VN2H (I212121, no. 24); ML-HSE06; predicted band gap 1.30 eV
CsK2TaTe4 (Pnma, no. 62); ML-r2SCAN+rVV10; predicted band gap 1.73 eV
interface between a-Al0.7Y0.3O1.5 and Ga2AsP; ML-r2SCAN with hybrid band edges (remark: a learned potential made the glass; this method failed a lab check); electron barrier 1.79 eV
Mg2Ni4C (I4/mmm), (001) surface; an ML model of the study of adsorption in HSE06 (starting from r2SCAN's structures); adsorption energy of H by HSE06 -0.67 eV
Sr3Mg3Ni2 (C2/m, no. 12); ML-r²SCAN; plasma frequency 3.26 eV
a-Ti0.55Ta0.38Y0.07O0.925N0.82; ML-r2SCAN+rVV10 (remark: a learned potential made the glass); formation energy -2.38 eV/atom
3C-SiC (001) with a TiIr overlayer; ML-r2SCAN with HSE06 band edges (remark: this method failed a lab check); electron barrier 0.48 eV
C34H30N4O12 (P-1, no. 2); ML-r2SCAN+rVV10; predicted band gap 2.26 eV
cubic RuAl (100)/cubic SrTiO3 (110); ML-r2SCAN+rVV10 (remark: this method failed a lab check); work of separation 2.11 J/m²
a-La0.66Si0.34O1.074N0.397; ML-HSE06 (remark: a learned potential made the glass); predicted gap with tail states 3.93 eV
a-Ge38Si14Se26Te22; ML-r2SCAN with HSE06's shift (remark: a learned potential made the glass; this method failed a lab check); predicted Tauc gap 0.77 eV
C8P24MnN2Se10Sn4 (I-4, no. 82); ML-r2SCAN+rVV10; bulk modulus 39.5 GPa
C22H30N2O12(1-11) (P-1, no. 2), from the bulk band edges; ML-r²SCAN; ionization energy 5.89 eV
orthorhombic SiS2 (100)/monoclinic Cu2SnS3 (010); ML-r2SCAN+rVV10 (remark: this method failed a lab check); work of separation 0.16 J/m²
Y2RuAl3 (P63/mmc, no. 194); ML-r²SCAN; predicted band gap 0.00 eV
Ca5Mg5I2Cl2O24 (P1, no. 1); ML-r²SCAN; electron effective mass 1.01 electron masses